Crystal; Space group; Functional; Longitudinal speed of sound [km/s]
hexagonal LaNi₆Y₂Zn₉; P6/mmm; ML-r2SCAN; 4.78
ZnGa; Pnma; ML-r2SCAN; 3.90
Mo18Cr12F4; P-1; ML-r2SCAN+rVV10; 5.83
trigonal Al₅Au₉Ge₃Mg; P-31m; ML-r2SCAN; 3.55
triclinic Al₄F₄₀Ga₆Sr₅; P-1; ML-r2SCAN; 5.11
tetragonal In₃SeTe₂; I4/mmm; ML-r2SCAN+rVV10; 3.43
MoRh6Sb; C2/m; ML-r2SCAN; 5.84
SrBa3IrO6; C2; ML-r2SCAN; 4.67
rhombohedral In₂Sb₂Te₃; R-3m; ML-r2SCAN+rVV10; 2.99
triclinic C₁₀H₁₅NaO₂S; P-1; ML-r2SCAN+rVV10; 3.80
hexagonal Al₃In₂Zr₂; P6/mmm; ML-r2SCAN; 5.65
cubic Al₁₂BMg₃Ru; Pm-3n; ML-r2SCAN; 7.15
triclinic Cu₂F₁₂GaSr₂; P-1; ML-r2SCAN; 4.64
trigonal AlFe₂O₆; P-3m1; ML-r2SCAN; 7.98
YScO2(O2); Pn-3; ML-r2SCAN; 7.49
tetragonal AlO₄Y₅; I4/m; ML-r2SCAN; 6.33
monoclinic Ag₂InPt₆; C2/m; ML-r2SCAN; 3.96
tetragonal Ba₂Cu₇Ni₃S₁₂; P4mm; ML-r2SCAN+rVV10; 4.56
monoclinic Ag₂CF₆MnO₂; P2/c; ML-r2SCAN; 3.14
hexagonal AgAlY; P-62m; ML-r2SCAN; 4.83
PaHg2SbBr4Cl5; P21/m; ML-r2SCAN+rVV10; 2.12
tetragonal CoTi₂Zn; P4/mmm; ML-r2SCAN; 5.97
rhombohedral Cu₂Pd₃; R-3m; ML-r2SCAN; 4.85
orthorhombic Pd₂Rh₄Si₂Ti; Pmm2; ML-r2SCAN; 5.62